Machine-learning estimates, not calculations

According to ML-predicted r2SCAN+rVV10, a Ni (001)/WSi₂ (101) stack (remark: this method has passed no lab check, and failed one on pairs that react) has an ideal work of separation of 4.45 J/m2.
At the ML-predicted r2SCAN+rVV10 level, Fd-3m Si(100) on Fdd2 Sr3P4(110) shows an ideal work of separation of 1.51 J/m2.
According to ML-predicted r2SCAN+rVV10, HfTe₃ (001) (P2₁/m) on top of ZnV₂O₆ (10-1) (C2/m) (remark: this method failed a lab check: work of separation) has an ideal work of separation of 0.3 J/m2.
According to ML-predicted r2SCAN+rVV10, Au (100) (Fm-3m) on top of IrGe (001) (Pnma) has an ideal work of separation of 2.41 J/m2.